Crystal & Symmetry & Theory & Bulk modulus K [GPa] \\
\hline
hexagonal B1 Ba1 F1 O3 Zn1 & P-6, no. 174 & ML-r2SCAN+U & 90 \\
orthorhombic O4 Pu1 S1 & Pmc21, no. 26 & ML-r2SCAN & 85 \\